# Properties predicted by machine learning for materials that may not exist

SnZr gate on amorphous ZrO2 by ML-r²SCAN (remark: a learned potential made the glass; this method failed a lab check) => effective work function of the metal on the dielectric 3.8 eV
Cs4RbMnO6 (C2/m) by ML-HSE06 => predicted band-gap energy 1.4 eV
Zn(10-10)/single-layer Sb2Te3 junction by ML-r²SCAN+rVV10 => unrelaxed work of separation W_sep 0.4 J m⁻²
Br in the Au matrix (T = 800 K) by ML-r²SCAN => grain boundary segregation free energy -0.5 eV
InAl3N4 (Pmn21), N on Al's site, in the growth that favours it most by ML-r²SCAN with HSE06 band edges (remark: further charges may be stable) => formation energy (EF = Eg/2) 8.0 eV
monoclinic GeSe2 (No. 14), Cl_Se, in the growth that favours it most by ML-r²SCAN+rVV10 with HSE06 band edges (remark: further charges may be stable) => formation energy (EF = Eg/2) 1.0 eV
rhombohedral Ta4CoSi (No. 166), neutral V_Co, Co-rich by ML-r²SCAN => E_f 2.3 eV
cubic PdZn2 (No. 225), (331) face by ML-r²SCAN => γ_surf 1.2 J m⁻²
orthorhombic BeMn2Br6 (No. 68) by ML-r²SCAN+U => shear modulus μ 9 GPa
glassy Sn0.46In0.32Si0.22O1.84 by ML-r²SCAN (remark: a learned potential made the glass) => εs 13
cubic MgCd7Te8 (No. 216), Pm_Cd, in the growth that favours it most by ML-r²SCAN+rVV10 with HSE06 band edges (remark: further charges may be stable) => formation energy (EF = Eg/2) 1.0 eV
orthorhombic Ba2PdF6(100)/monoclinic SrBi2O4(100) interface by ML-r²SCAN+rVV10 (remark: this method failed a lab check) => separation work 0.4 J m⁻²
orthorhombic Mg3Pt2 (No. 71), (013) face by ML-r²SCAN => vacuum work function 3.9 eV
tetragonal Sr3BeO4 (No. 121) by ML-r²SCAN, without spin-orbit coupling, over all directions => electron effective mass m* 0.5 m₀
NbRh–AlSb(110) interface by ML-r²SCAN => specific interfacial energy 0.2 J m⁻²
glassy B20Co27Si35Zr18 by ML-r²SCAN (remark: a learned potential made the glass) => formation energy -0.4 eV atom⁻¹